Estimates, from a fitted model

Each compound, then its ML-estimated mean atomic volume [Å³ per atom]
Co2Si3Se3 is 16.67
La10Nd2Fe6SeO26 is 13.99
tetragonal Ba2NiN2 (I4/mmm, no. 139) is 21.7
YBi2FO4 is 15.09
Rb3Er2Cd3H15 is 14.42
Ni2MgC is 10.97
RbP2WO8 is 14.95
Ca2P3Pb3BrO12 (P63/m) is 14.63
Ti2SbO2 is 15.02
SrHoRu2O5 is 12.44
CsLuMo2O8 is 18.19
SrMg2P2O8 is 12.96
MgTl4Rh is 23.1
K2CoGeO4 is 15.96
Sr5Dy8Zn4S21 is 22.4
Zr3AlPt2 is 18.63